A fitted model's guesses for materials that may not exist (not simulated directly):

ScIrO₄ in #14 by ML-hybrid DFT (HSE06) => electron DOS effective mass 2.27 mₑ
Be₃Cd₃Sb₆As₂ in #8 by ML-r2SCAN+rVV10 => electron DOS effective mass 0.47 mₑ
BiSnF₅ in #5 by ML-r2SCAN+rVV10 => electron DOS effective mass 1.72 mₑ
Li₃Na₃HfS₈ in #166 by ML-DFT (r2SCAN) => electron DOS effective mass 1.24 mₑ
La₃SbO₃ in #12 by ML-DFT (r2SCAN) => electron DOS effective mass 3.3 mₑ
CsAcZn2Cl8 in P-3 by ML-DFT (r2SCAN) => electron DOS effective mass 0.48 mₑ
Lu₂ZnO₄ in #26 by ML-DFT (r2SCAN) => electron DOS effective mass 0.42 mₑ
C18H26Ta4Ga6O14 in P-1 by ML-r2SCAN+rVV10 => electron DOS effective mass 9.1 mₑ